A fitted model's guesses for real and hypothetical materials

B on Si's site in SrSiO3 [Pm-3m] was studied in an ML model of the study of a defect (r²SCAN, against HSE06's band edges, with one trapped carrier's self-interaction removed) (remark: further charges may be stable), where its defect formation energy E_f (EF at midgap, most favorable chemical potentials) equals 1.3 eV.

The (111) surface of Ga4Cu3Pd4Pt15 [F-43m] was studied in ML-r2SCAN meta-GGA, where its CO adsorption energy (r2SCAN) equals -2.0 eV.

The Mg_Cu + Cu_Mg antisite pair in BaMgCu [P4/nmm, No. 129] (charge: 0) was studied in ML-r2SCAN meta-GGA, where its total energy change on exchanging the positions of two nearby atoms equals 0.9 eV.

a cubic CuI(100)/orthorhombic Al4CO4(010) junction was studied in ML-r²SCAN+rVV10 with HSE06 band edges, where its band offset VBM(CuI) − VBM(Al4CO4) equals 2.9 eV.

Within ML-r²SCAN+rVV10, Tl2TiS3 [C2/c, No. 15] is found to have an estimated electronic band gap of 1.2 eV.

Within ML-HSE06 with spin–orbit coupling, InAs0.5P0.5/Al0.625Ga0.375As0.75P0.25 on GaAs(001) (remark: this method failed a lab check) is found to have a band offset CBM(Al0.625Ga0.375As0.75P0.25) − CBM(InAs0.5P0.5) of 0.6 eV.

BaCa2Bi2 [P-3m1, No. 164] was studied in ML-r²SCAN+rVV10, where its estimated electronic band gap equals 1.5 eV.

N6MoAu(221) surface [Pm-3, No. 200] was studied in ML-r2SCAN meta-GGA, where its surface energy γ equals 0.2 J m⁻².

Within ML-r²SCAN+rVV10, YNiGe [P4/nmm, No. 129] is found to have a plasma frequency of 3.9 eV.

bilayer Lu3Se4 was studied in ML-r²SCAN+rVV10 (remark: this method failed a lab check), where its energy per unit area required to separate the layers equals 0.31 J m⁻².

AlAs0.625Sb0.375/In0.625Al0.375As on InP(001) was studied in ML-HSE06 with spin–orbit coupling (remark: this method failed a lab check), where its band offset CBM(In0.625Al0.375As) − CBM(AlAs0.625Sb0.375) equals -0.5 eV.

Within ML-r2SCAN meta-GGA, Ho3Au2 [R-3, No. 148] is found to have a shear modulus of elasticity of 16 GPa.